Learned estimates of DFT results for materials that may not exist.

Q: What does ML-r²SCAN give for the (11-28) face of hexagonal HfMg in P-6m2, no. 187?
A: The work function is 3.7 eV.